Machine-learning estimates, not calculations

With surrogate r2SCAN+rVV10, we obtain for Pmmn Cu3Sn(100) on P-3m1 SrMg2Sb2(0001) (remark: this method failed a lab check: work of separation) a work of separation of 0.95 J/m². With surrogate r2SCAN+rVV10, we obtain for Cd (0001) in contact with B-terminated MgB₂ (10−14) (remark: this method has passed no lab check, and failed one on pairs that react) a work of separation of 1.17 J/m². With surrogate r2SCAN+rVV10, we obtain for rhombohedral Ti₈C₅ (01-15) on top of rhombohedral GeTe (11-20) (remark: this method failed a lab check: work of separation) a work of separation of 2.09 J/m². Calculations on I4/m Ga2Te5(101) on Pnma Sr2Sn(001) with surrogate r2SCAN+rVV10 yield a work of separation of 1.22 J/m².